Estimates from a network trained on simulations for materials that may not exist (not calculations)

Crystal & Theory & Remark & Effective work function [eV] \\
\hline
Mo$_3$Cd/a-ZrO$_2$ interface & ML-r²SCAN & a learned potential made the glass; this method failed a lab check & 3.9 \\
Bi3Ni on amorphous HfSiO4 & ML-r²SCAN & a learned potential made the glass; this method failed a lab check & 4.4 \\
Mo$_3$Sn/a-Al$_2$O$_3$ interface, interfacial oxygen 7 nm⁻² & ML-r²SCAN & a learned potential made the glass; this method failed a lab check & 5.0 \\
crystalline Cu3Ta on amorphous HfO2 with 2 O/nm² between them & ML-r²SCAN & a learned potential made the glass; this method failed a lab check & 4.2 \\
W3Ba on amorphous HfO2 & ML-r²SCAN & a learned potential made the glass; this method failed a lab check & 3.3 \\
crystalline Nb3VC4 on amorphous HfO2 & ML-r²SCAN & a learned potential made the glass; this method failed a lab check & 4.2 \\
Lu3Cu on amorphous ZrO2 & ML-r²SCAN & a learned potential made the glass; this method failed a lab check & 3.6 \\
Ru$_3$Ga/a-ZrO$_2$ interface & ML-r²SCAN & a learned potential made the glass; this method failed a lab check & 4.4 \\
HfNb/a-Al$_2$O$_3$ interface, interfacial oxygen 2 nm⁻² & ML-r²SCAN & a learned potential made the glass; this method failed a lab check & 3.7 \\
crystalline Hf$_3$TaN$_4$/a-ZrO$_2$ interface & ML-r²SCAN & a learned potential made the glass; this method failed a lab check & 4.1 \\
largely disordered PbRh on amorphous HfO2 with 4.5 O/nm² between them & ML-r²SCAN & a learned potential made the glass; this method failed a lab check & 5.3 \\
crystalline MoNbN2 on amorphous ZrO2 with 4.5 O/nm² between them & ML-r²SCAN & a learned potential made the glass; this method failed a lab check & 4.8 \\
Rh$_3$Pd/a-HfSiO$_4$ interface & ML-r²SCAN & a learned potential made the glass; this method failed a lab check & 5.0 \\
crystalline TaIrN$_2$/a-HfO$_2$ interface & ML-r²SCAN & a learned potential made the glass; this method failed a lab check & 4.6 \\
crystalline Ta$_3$NbC$_4$/a-HfO$_2$ interface, interfacial oxygen 2 nm⁻² & ML-r²SCAN & a learned potential made the glass; this method failed a lab check & 4.6 \\
crystalline Tl3Ca on amorphous ZrO2 & ML-r²SCAN & a learned potential made the glass; this method failed a lab check & 3.6 \\
YPt/a-Al$_2$O$_3$ interface & ML-r²SCAN & a learned potential made the glass; this method failed a lab check & 3.5 \\
Al$_3$La/a-HfO$_2$ interface, interfacial oxygen 4.5 nm⁻² & ML-r²SCAN & a learned potential made the glass; this method failed a lab check & 3.4 \\
largely disordered Mg/a-Al$_2$O$_3$ interface & ML-r²SCAN & a learned potential made the glass; this method failed a lab check & 3.3 \\
crystalline MoTaN$_2$/a-Al$_2$O$_3$ interface & ML-r²SCAN & a learned potential made the glass; this method failed a lab check & 4.9 \\
AgIn/a-SiO$_2$ interface & ML-r²SCAN & a learned potential made the glass; this method failed a lab check & 4.0 \\
crystalline Cu/a-ZrO$_2$ interface, interfacial oxygen 4.5 nm⁻² & ML-r²SCAN & a learned potential made the glass; this method failed a lab check & 5.4 \\
crystalline HfNbN$_2$/a-HfO$_2$ interface, interfacial oxygen 4.5 nm⁻² & ML-r²SCAN & a learned potential made the glass; this method failed a lab check & 4.4 \\
Nb3Sb on amorphous SiO2 & ML-r²SCAN & a learned potential made the glass; this method failed a lab check & 4.2 \\